Q: What does ML-r2SCAN and HSE06 give for K3Gd3Zr12U6O34 (P-1)?
A: The birefringence is 0.33.

Task: estimate the ML-r2SCAN and r2SCAN+rVV10 result for Ga6Ge2Te2As4S11 (P-1).
Answer: birefringence 0.34

Task: estimate the ML-HSE06 hybrid DFT result for CaZnAs4F24 (No. 1).
Answer: birefringence 0.00

Task: estimate the ML-HSE06 hybrid DFT result for Sr2ScAsO6 (No. 14).
Answer: birefringence 0.00

Task: estimate the ML-HSE06 hybrid DFT result for Li4Ba3P4 (No. 71).
Answer: birefringence 0.11

Task: estimate the ML-r2SCAN+U and HSE06 result for AlSb3(PO4)6 (No. 146).
Answer: birefringence 0.01

Q: What does ML-r2SCAN meta-GGA give for Cu2CdSnS4 (No. 121)?
A: The birefringence is 0.09.

Task: estimate the ML-r2SCAN and r2SCAN+rVV10 result for SrBi2O4 (No. 148).
Answer: birefringence 0.12

Task: estimate the ML-HSE06 hybrid DFT result for Ba2NiMn2O7 (No. 147).
Answer: birefringence 0.33

Q: What does ML-HSE06 hybrid DFT give for Te2S3 (Cm)?
A: The birefringence is 1.14.

Task: estimate the ML-r2SCAN meta-GGA result for ordered YSi0.5Ge0.5O2N (No. 5).
Answer: birefringence 0.06

Q: What does ML-r2SCAN, of the electrons alone, at long wavelengths give for ZnHg2S3 (Fdd2)?
A: The birefringence is 0.03.